Approximate values from a learned model for known or invented materials (not simulated directly).

ML-DFT-HSE06 run on triclinic MgZn₂FeSeO₄ (space group P1) finished: estimated E_gap = 1.8 eV
ML-DFT-r2SCAN run on tetragonal Mo₇ReSi₁₆ (space group P4/mmm), (110) facet finished: surface energy γ = 2.2 J m-2
ML-DFT-HSE06 run on SnYCuSe2S (space group Cmcm) finished: high-frequency dielectric constant ε_∞ = 10
ML-r2SCAN+rVV10 with HSE06 band edges run on I4/m XeIF7(112) on F-43m LiZnP(110) finished: valence band step from LiZnP to XeIF₇ = -3.0 eV